Estimated by a model fitted to DFT

Compound	Functional	Remark	Work of separation [J m-2]
RuAl(110) on a CaMoO4(112) (scheelite type) substrate	surrogate r²SCAN+rVV10	this method failed a lab check: a work of adhesion's change between two substrates	0.95
orthorhombic Cu2SnTe3(101)/Td-TaIrTe4(001) stack	surrogate r²SCAN+rVV10	-	0.43
cubic Fe(100)/spinel ZnAl2S4(100) stack	surrogate r²SCAN+rVV10	this method failed a lab check: work of separation	1.89
Cu(111) on a Si-ended Mo3Si(110) (A15 type) substrate	surrogate r²SCAN+rVV10	this method has passed no lab check, and failed one on pairs that react	3.13
cubic LaRh2(111)/bcc Mo(100) stack	surrogate r²SCAN+rVV10	-	3.56
hexagonal LaZn5(0001)/1T-PtTe2(0001) stack	surrogate r²SCAN+rVV10	-	1.11
tetragonal ZrH2(101)/tetragonal Nb4N5(100) stack	surrogate r²SCAN+rVV10	-	2.21
tetragonal CoPt(001)/cubic TmMg(110) stack	surrogate r²SCAN+rVV10	-	4.32